Within ML-HSE06 + SOC, Si0.9375Ge0.0625/Si0.3125Ge0.6875 on Ge(001) (remark: this method failed a lab check) is found to have a hole barrier from Si0.9375Ge0.0625 into Si0.3125Ge0.6875 of -0.30 eV.
the junction between Hg0.25Zn0.625Mg0.125Se and ZnSe0.4375Te0.5625, strained to InP (110) was studied in ML-HSE06 + SOC (remark: this method failed a lab check), where its hole barrier from Hg0.25Zn0.625Mg0.125Se into ZnSe0.4375Te0.5625 equals -0.48 eV.